Estimates from a network trained on simulations for materials that may not exist (not calculations):

ML-r2SCAN run on Ir5 La8 Sr1 [C2/m], (20-1) surface plane finished: meta-GGA (r2SCAN) adsorption energy for *N = -1.43 eV
an ML model of the study of adsorption in HSE06 (starting from r2SCAN's structures) run on As1 C2 In1 Zr4 [P-6m2], (10-11) surface plane finished: HSE06 ΔE_ads(H) = -1.16 eV
ML-r2SCAN run on Ag1 S3 Ta1 [Cc], (021) surface plane finished: OH adsorption energy using the regularized-restored SCAN (r²SCAN) functional = 0.51 eV
ML-r2SCAN run on ErNi4Ge [Cmmm], (010) surface finished: meta-GGA (r2SCAN) adsorption energy for *C = 2.06 eV
ML-RPBE run on La5Y5GaBiRu4 [P21/c], (11-3) surface finished: DFT-RPBE OH adsorption energy = -2.03 eV
ML-r2SCAN run on Er1 Zn1 [Pm-3m], (110) surface plane finished: meta-GGA (r2SCAN) adsorption energy for *F = -2.97 eV
ML-RPBE run on Ge2 Si2 Sm1 [I4/mmm], (001) surface plane finished: RPBE ΔE_ads(*N) = 0.07 eV
ML-RPBE run on Mn3FeS4 [Pmn21], (010) surface finished: DFT-RPBE CO adsorption energy = -0.51 eV
ML-r2SCAN run on Cr3 P2 [P4/mbm], (210) surface plane finished: meta-GGA (r2SCAN) adsorption energy for *N = -0.65 eV
ML-RPBE run on Ge6 Hg4 Ir4 Pr1 [P-42m], (102) surface plane finished: RPBE ΔE_ads(*S) = -1.00 eV
ML-r2SCAN run on Au6 In1 Mg1 [Amm2], (100) surface plane finished: H2O adsorption energy using the regularized-restored SCAN (r²SCAN) functional = -0.65 eV
ML-RPBE run on C1 Cr2 [Pbcn], (100) surface plane finished: RPBE ΔE_ads(*H) = -0.67 eV